Machine-learning estimates, not calculations

GaN (gallium nitride), defect pair of interstitial Co and Re incorporated on the Ga sublattice by estimated HSE06 => binding energy ((Re_Ga–Coᵢ)× formed from Re_Ga′ + Coᵢ•, energy released on pairing) 1.23 eV
tetragonal ZrSiO₄ (zirconium silicate) [I4₁/amd], defect pair of Li incorporated on the Zr sublattice and La incorporated on the Zr sublattice by estimated HSE06 => binding energy ((La_Zr–Li_Zr)′′′ formed from La_Zr′ + Li_Zr′′, energy released on pairing) -0.1 eV
Ge (germanium), defect pair of Sr on a lattice site and Sn on a lattice site by estimated HSE06 => binding energy ((Sn_Ge–Sr_Ge)× formed from Sn_Ge× + Sr_Ge×, energy released on pairing) 0.27 eV
alpha-Al2O3 [R-3c], Si on Al's site next to interstitial Cr by estimated HSE06 (remark: shallow levels aren't counted) => (0/-1) charge transition level above the VBM 6.31 eV
monoclinic HfO2 [P21/c], Li on Hf's site next to interstitial vanadium (V, which isn't a vacancy) by ML-HSE06 => binding energy ((Li_Hf–vanadiumᵢ)•• formed from Li_Hf′ + vanadiumᵢ•••, energy released on pairing) 2.45 eV
bixbyite In2O3 [Ia-3], Al on In's site next to interstitial K by ML-HSE06 => binding energy (Fermi level at the host's own trapped hole's level, energy released on pairing) -0.03 eV
cubic SiGe [F-43m], Crᵢ migration, ordered zinc-blende, charge state +2 by ML-r²SCAN => migration barrier 0.8 eV
HfZrO4 [Pc], Na on Zr's site next to Sc on Hf's site, an ordered alloy by ML-HSE06 (remark: shallow levels aren't counted) => (-1/-2) charge transition level above the VBM 1.31 eV